# Approximate values from a learned model for possibly hypothetical materials (not simulated directly)

When ZnFeN [P31m] is calculated with ML-DFT (LDA), the modulus of rigidity (G) is 59 GPa. We ran ML-DFT-r2SCAN on Rh$_{4}$Zn$_{7}$AlCa$_{4}$ [Immm] and found that its modulus of rigidity (G) is 30.8 GPa. We ran ML-DFT-r2SCAN on AuPtSr$_{2}$ [Amm2] and found that its modulus of rigidity (G) is 23.7 GPa. We ran ML-DFT-r2SCAN on BaPt4Al6 [P-6m2] and found that its modulus of rigidity (G) is 53 GPa. When TiMoN2 [P42/mmc] is calculated with ML-DFT-r2SCAN, the modulus of rigidity (G) is 159 GPa. We ran ML-r²SCAN+U on FeGaGe$_{2}$O$_{7}$ [P2$_{1}$] and found that its modulus of rigidity (G) is 69 GPa. We ran ML-DFT-PBEsol on HfFe6Si6 [Immm] and found that its modulus of rigidity (G) is 128 GPa. When Ni$_{7}$Te$_{2}$ [I4/mmm] is calculated with ML-DFT-r2SCAN, the modulus of rigidity (G) is 34.4 GPa.